Machine-learning estimates, not calculations

Q: What does ML-estimated r2SCAN+rVV10 give for a tetragonal YSi2(103)/hexagonal MoN(11-20) junction?
A: The work of separation is 2.68 J/m².